Machine-learning estimates, not calculations

- Zn(0001)/LiAlO<sub>2</sub>(100) interface: surrogate r2SCAN+rVV10 (remark: this method failed a lab check: a work of adhesion's change between two substrates) ideal work of separation (W<sub>sep</sub>) 0.42 J/m^2
- hexagonal AuSn(10-11)/hexagonal PrBr<sub>3</sub>(11-20): surrogate r2SCAN+rVV10 (remark: this method failed a lab check: work of separation) separation work 0.35 J/m^2
- I4/mmm BaO2(001) on Pbca ZnAs(001): surrogate r2SCAN+rVV10 separation work 0.44 J/m^2
- trigonal Sb<sub>2</sub>Te(0001)/hexagonal CaAgAs(0001): surrogate r2SCAN+rVV10 (remark: this method failed a lab check: work of separation) separation work 0.57 J/m^2
- bcc Na(110)/cubic NaBr(100): surrogate r2SCAN+rVV10 (remark: this method failed a lab check: work of separation) separation work 0.19 J/m^2
- Fm-3m TbAs(100) on Pm-3m Ni3Si(110): surrogate r2SCAN+rVV10 separation work 2.7 J/m^2
- bcc V(110)/tetragonal Co<sub>2</sub>B(211): surrogate r2SCAN+rVV10 separation work 5.91 J/m^2
- cubic NiMnSb(111)/hexagonal AuSn(0001): surrogate r2SCAN+rVV10 separation work 2.98 J/m^2
- Fd-3m LuRh2(100) on Pnma Ru2Si(001): surrogate r2SCAN+rVV10 separation work 3.94 J/m^2
- α-V<sub>3</sub>S(101)/bcc Na(110): surrogate r2SCAN+rVV10 separation work 1.08 J/m^2
- Fm-3m CaSe(100) on P4/nmm BaZrN2(001): surrogate r2SCAN+rVV10 separation work 0.96 J/m^2
- trigonal ZrSe<sub>2</sub>(0001)/orthorhombic Rb<sub>2</sub>S<sub>3</sub>(110): surrogate r2SCAN+rVV10 separation work 0.3 J/m^2
- cubic NiAl(110)/sillenite Bi<sub>12</sub>SiO<sub>20</sub>(110): surrogate r2SCAN+rVV10 (remark: this method failed a lab check: work of separation) separation work 1.39 J/m^2
- cubic GaAs(110)/marcasite-type OsSb<sub>2</sub>(110): surrogate r2SCAN+rVV10 separation work 0.68 J/m^2
- B<sub>27</sub>-TiB(001)/monoclinic Ga<sub>4</sub>GeO<sub>8</sub>(001): surrogate r2SCAN+rVV10 (remark: this method failed a lab check: work of separation) separation work 4.14 J/m^2
- monoclinic TaSb<sub>2</sub>(001)/GaSe(0001) [P6<sub>3</sub>/mmc]: surrogate r2SCAN+rVV10 (remark: this method failed a lab check: work of separation) separation work 0.74 J/m^2
- tetragonal Ta<sub>4</sub>N<sub>5</sub>(100)/orthorhombic V<sub>3</sub>B<sub>4</sub>(110): surrogate r2SCAN+rVV10 separation work 3.36 J/m^2
- cubic MgAu(100)/monoclinic Pt<sub>3</sub>Si(11-1): surrogate r2SCAN+rVV10 separation work 3.03 J/m^2
- rock-salt InTe(100)/cubic FeNi<sub>3</sub>(111): surrogate r2SCAN+rVV10 separation work 1.92 J/m^2
- hexagonal MnBi(10-10)/orthorhombic BaSiO<sub>3</sub>(001): surrogate r2SCAN+rVV10 (remark: this method failed a lab check: work of separation) separation work 0.35 J/m^2
- trigonal CaMg<sub>2</sub>Sb<sub>2</sub>(0001)/cubic Si(110): surrogate r2SCAN+rVV10 separation work 1.13 J/m^2
- K(110) on WSi-ended W5Si3(110) (W5Si3 structure): surrogate r2SCAN+rVV10 (remark: this method has passed no lab check, and failed one on pairs that react) ideal work of separation (W<sub>sep</sub>) 1.08 J/m^2